Surrogate-model predictions

- HfO2 [P21/c], N_O with a neighbouring V_O carrying total charge -1, monoclinic: ML-predicted r2SCAN hopping barrier for long-range diffusion 3.06 eV